Sr3Zr8Ni3N13 (space group Cmcm), Sr and Ni on each other's sites, charge: 0 by ML-DFT-r2SCAN -> energy cost of swapping two nearby atoms 4.71 eV
MgCd3Te4 (space group I-42m), Cd and Mg on each other's sites, charge: 0 by ML-r2SCAN+rVV10 -> energy cost of swapping two nearby atoms 0.00 eV